Source of all values: a machine-learned model estimating the named method's output, not calculations or measurements. Some random noise has been added.

For silicon containing a single Ni interstitial attached to a cluster of one Ge substituted next to a vacancy (remark: all defects neutral), the interstitial trapping energy at the ML-estimated HSE06 level of theory is 4.0 eV.
The table lists the ML-estimated HSE06 neutral complex binding energy for the B_Ge substitutional defect paired with an interstitial Na atom at nearest-neighbour distance in germanium as 0.7 eV.
Question: For a single O interstitial directly beside the Al_Si substitutional defect in silicon, what is the binding energy (drop in energy from two distant neutral defects to one neutral pair) in ML-estimated HSE06? Answer: 0.2 eV.
The trap binding energy (last interstitial only, all species neutral, positive if trapped) obtained with ML-estimated HSE06 for silicon containing the Pd interstitial attached to the Te3V complex is 1.76 eV.
Entry for the C interstitial trapped by a monovacancy with two Ga substituted in its first shell in germanium: ML-estimated HSE06 neutral-interstitial binding energy = 5.0 eV.
In the ML-estimated HSE06 description of a complex of an interstitial C atom and Sr occupying one Si site at nearest-neighbour separation in SiGe, ordered as zinc blende (the real alloy is random), the defect-pair binding energy (all species neutral, positive for attraction) is about 1.6 eV.
